Machine-learning estimates, not calculations

Formula; Space group; Case; Functional; Remark; Result
SiC (silicon carbide); No. 216; diffusion of C-site Mo via C vacancies, 3C, q=0; ML-DFT (r2SCAN); -; migration barrier 5.47 eV
c-indium(III) oxide; -; nearest-neighbor Si_In–Crᵢ pair; ML-estimated hybrid DFT (HSE06); shallow levels aren't counted; ε(+/2+) − E_v 2.18 eV
hexagonal gallium(III) nitride; -; nearest-neighbor Fe_Ga–Y_Ga pair; ML-hybrid DFT (HSE06); shallow levels aren't counted; ε(-/0) − E_v 2.7 eV
zinc-blende SiGe; -; nearest-neighbor B_Si–Cᵢ pair, alloy with ordered site occupancy; ML-predicted hybrid DFT (HSE06); -; binding energy (neutral defects, > 0 is attractive) 1.45 eV
C (carbon); No. 227; O diffusing interstitially, diamond-cubic, q=0; ML-hybrid DFT (HSE06); -; migration barrier 3.38 eV
SnO (stannous oxide); No. 129; Ge diffusing interstitially, tetragonal, q=+2; surrogate DFT (r2SCAN); -; migration barrier 0.96 eV
HfZrO₄ (HZO); No. 7; nearest-neighbor Mg_Hf–Ta_Zr pair, alloy with ordered site occupancy; ML-hybrid DFT (HSE06); -; binding energy (Mg_Hf²⁻ + Ta_Zr⁻ ⇌ (Mg_Hf-Ta_Zr)³⁻, > 0 is attractive) -0.15 eV
wurtzite aluminum nitride; -; nearest-neighbor B_Al–Mo_Al pair; surrogate hybrid DFT (HSE06); -; binding energy (B_Al⁰ + Mo_Al⁺ ⇌ (B_Al-Mo_Al)⁺, > 0 is attractive) 0.33 eV
TiO₂ (titania); No. 141; F diffusing interstitially, anatase, q=+1; surrogate hybrid DFT (HSE06); -; migration barrier 1.97 eV
InGaZnO₄ (IGZO); No. 10; nearest-neighbor Si_Ga–v_Ga pair, alloy with ordered site occupancy; estimated hybrid DFT (HSE06); shallow levels aren't counted; ε(2-/+) − E_v 1.38 eV
sapphire (aluminum oxide); -; nearest-neighbor Be_Al–Cl_O pair; surrogate hybrid DFT (HSE06); -; binding energy (Fermi level at the conduction band minimum, > 0 is attractive) 0.9 eV
zinc-blende gallium(III) arsenide; No. 216; nearest-neighbor Fe_Ga–Ga_As pair; ML-hybrid DFT (HSE06); -; binding energy (Fe_Ga⁰ + Ga_As⁻ ⇌ (Fe_Ga-Ga_As)⁻, > 0 is attractive) 0.82 eV